ML-r²SCAN gives Ag$_2$Ca$_3$Sn$_4$ in C2/m an imaginary permittivity ε″ at 633 nm of 18.8.
ML-r²SCAN predicts that HoAgSn in P63mc has an imaginary permittivity ε″ at 633 nm of 30.4.
ML-r²SCAN predicts that Na5AuGa4 in P42/mnm has an imaginary permittivity ε″ at 633 nm of 17.7.
ML-r²SCAN predicts that Au$_6$GaMg$_5$ in Immm has an imaginary permittivity ε″ at 633 nm of 18.3.
ML-r²SCAN gives IrRhSn$_2$Sr in P4/nmm an imaginary permittivity ε″ at 633 nm of 14.7.
ML-r²SCAN predicts that B$_{12}$La$_3$ScTa$_4$ in Cmcm has an imaginary permittivity ε″ at 633 nm of 18.5.
ML-r²SCAN predicts that CoNbTi in P$\bar{6}$2m has an imaginary permittivity ε″ at 633 nm of 32.1.
ML-r²SCAN gives CuWB in Fmmm an imaginary permittivity ε″ at 633 nm of 22.7.
ML-r²SCAN gives AgFe$_2$Ni$_{12}$Pd$_4$Zn$_{10}$ in Cmcm an imaginary permittivity ε″ at 633 nm of 19.5.
ML-r2SCAN+rVV10 predicts that Ac5PSe4 in I4/mmm has an imaginary permittivity ε″ at 633 nm of 2.0.
ML-r²SCAN gives Cd$_2$LaNi$_3$ in P6$_3$/mmc an imaginary permittivity ε″ at 633 nm of 17.4.
ML-r2SCAN+rVV10 gives AuSi$_2$Y in Fmmm an imaginary permittivity ε″ at 633 nm of 21.6.
ML-r²SCAN gives Ba$_4$ClCu$_2$ in I4/mmm an imaginary permittivity ε″ at 633 nm of 6.0.
ML-r²SCAN predicts that Ge$_3$Li$_4$ in Immm has an imaginary permittivity ε″ at 633 nm of 11.1.
ML-r²SCAN predicts that SrCoRuGa2 in Pmmm has an imaginary permittivity ε″ at 633 nm of 15.3.
ML-r²SCAN predicts that KSSnSr in Amm2 has an imaginary permittivity ε″ at 633 nm of 5.0.
ML-r²SCAN gives La3Zn2 in P-3m1 an imaginary permittivity ε″ at 633 nm of 21.6.
ML-r²SCAN gives Al$_{22}$Ba$_2$Co$_3$Rh$_{11}$Sn$_{12}$ in I4/mmm an imaginary permittivity ε″ at 633 nm of 16.7.
ML-r²SCAN predicts that PdZn$_4$Zr in C2/m has an imaginary permittivity ε″ at 633 nm of 19.7.
ML-r²SCAN gives Ni$_3$Pd$_3$Pt$_8$Zr$_2$ in P6$_3$mc an imaginary permittivity ε″ at 633 nm of 26.0.
ML-r²SCAN predicts that Al$_4$La$_3$Rh$_2$ in C2/m has an imaginary permittivity ε″ at 633 nm of 18.4.
ML-r²SCAN predicts that BiCTa$_3$ in Cmcm has an imaginary permittivity ε″ at 633 nm of 20.8.
ML-r²SCAN gives HfPdPt$_8$Sr$_2$ in R$\bar{3}$m an imaginary permittivity ε″ at 633 nm of 24.2.
ML-r²SCAN gives LiSc$_6$Si$_2$ in P$\bar{6}$2m an imaginary permittivity ε″ at 633 nm of 15.3.
ML-r²SCAN gives As$_7$BiHo$_4$Ir$_4$Rh$_4$ in P4/nmm an imaginary permittivity ε″ at 633 nm of 17.3.
ML-r²SCAN gives Al$_3$MgPd$_{20}$Zn$_8$ in I4mm an imaginary permittivity ε″ at 633 nm of 17.7.
ML-r²SCAN gives BaTa$_2$Y in Cmcm an imaginary permittivity ε″ at 633 nm of 15.8.
ML-r²SCAN predicts that Ba$_3$Cu$_2$Mg$_4$Sr in C2/c has an imaginary permittivity ε″ at 633 nm of 9.6.
ML-r²SCAN predicts that filled skutterudite As$_{12}$CaRu$_4$ has an imaginary permittivity ε″ at 633 nm of 9.0.
ML-r²SCAN gives Cu$_2$Ge$_4$MoTa in P4mm an imaginary permittivity ε″ at 633 nm of 30.8.
ML-r²SCAN predicts that Ag$_2$La$_3$Sb$_4$ in C2/m has an imaginary permittivity ε″ at 633 nm of 16.3.
ML-r²SCAN predicts that AlGeMn$_2$ in P4/mmm has an imaginary permittivity ε″ at 633 nm of 20.8.